Calculated results with some random noise added

{"compound": "wurtzite AlN", "space_group": "P63mc", "system": "Mg on Al's site next to Mg on Al's site", "method": "approximate DFT-HSE06", "(−1/0) acceptor level above the valence band [eV]": 0.23}
{"compound": "baddeleyite-type HfO₂", "system": "complex formed by Lu replacing Hf and Y replacing Hf", "method": "approximate DFT-HSE06", "(−2/0) transition level above the valence band [eV]": 1.15}